To the reader: each result here is what a machine-learned model estimates the named functional would give, not a calculation or measurement. Some random noise has been added.

The ML-estimated HSE06 prediction for the neutral-state binding energy of the nearest-neighbour configuration of a single Sb atom replacing P and a vacant P site in zinc-blende GaP is 0.6 eV.
When the 1NN complex of a single B atom replacing Mo with the O interstitial in bulk 2H-MoS2 is treated with ML-estimated HSE06, the neutral-pair binding energy (positive when the pair is more stable than its separate neutral parts) is 1.27 eV.
For a system consisting of the Ge-on-Mg substitution with a single vanadium atom replacing Mg as its nearest neighbour in rock-salt MgO, the ML-estimated HSE06 neutral-pair binding energy is 1.7 eV.
We consider the 1NN complex of Cl substituting for Se with an extra Ta atom on the monolayer in monolayer WSe2, for which the ML-estimated HSE06 association energy (energy released on pairing, with all species neutral) is 2.8 eV.
Going by ML-estimated HSE06, the defect binding energy (pair and separate parts all uncharged, positive means bound) for a single Bi atom replacing Sn as a nearest neighbour of interstitial N in rutile SnO2 should be 1.7 eV.
The binding energy (neutral pair relative to its separate neutral parts, positive if bound) obtained with ML-estimated HSE06 for a complex of an extra Co atom between lattice sites and a single Ti atom replacing Hf at nearest-neighbour separation in polar orthorhombic HfO2 is about 1.8 eV.
For the association energy (energy released on pairing, with all species neutral) for a pair of adjacent defects in crystalline InGaZnO4, with Ga and Zn ordered in rows comprising Ta at a site normally held by Ga and a vacancy left by a missing Zn atom, the ML-estimated HSE06 value is 4.09 eV.
Turning to the centre in cuprite Cu2O resulting from the capture of an interstitial N atom by a single Cu vacancy, the ML-estimated HSE06 complex binding energy (sum of the two neutral formation energies minus that of the neutral pair) amounts to 0.80 eV.
If you need the association energy (energy released on pairing, with all species neutral) for the 1NN complex of Se occupying one S site with a single Ta atom replacing Mo in monolayer MoS2, ML-estimated HSE06 gives about 0.8 eV.
The short answer is that the ML-estimated HSE06 pair binding energy (energy of the isolated neutral defects minus that of the neutral pair) for a single N atom replacing O and the Fe interstitial side by side in Sc2O3 is 4.1 eV.
For the binding energy of Re occupying one Hf site paired with the Ga_Hf substitutional defect at nearest-neighbour distance in HfSiO4 (I41/amd) (remark: all defects neutral), ML-estimated HSE06 yields 2.1 eV.
Checked the ML-estimated HSE06 neutral complex binding energy for the 1NN complex of one Bi atom in place of a host Al atom with interstitial Hf in LaAlO3 (R-3c) and got 1.74 eV.
ML-estimated HSE06 predicts the binding energy (neutral pair relative to its separate neutral parts, positive if bound) for an extra Fe atom between lattice sites adjacent to the C_N substitutional defect in Si3N4 to be 3.9 eV.
With exchange and correlation described by ML-estimated HSE06, the pairwise binding energy for the nearest-neighbour configuration of Bi occupying one Te site and Pt occupying one Zn site in zinc-blende ZnTe (remark: all defects neutral) is about 2.0 eV.
The table lists the ML-estimated HSE06 defect-pair binding energy (all species neutral, positive for attraction) for one S atom in place of a host As atom and substitutional P on the Ga site side by side in zinc-blende GaAs as about 1.1 eV.
